{"formula": "CuZn2AlSe4", "sg": "I-42m, #121", "xc": "ML-r²SCAN", "K_0 [GPa]": 68}